Values estimated by a neural network for materials that may not exist (not calculations):

With ML-r2SCAN shifted to the HSE06 gap, we obtain for ZrCs3F7 (space group No. 8) a long-wavelength index of refraction of 1.48.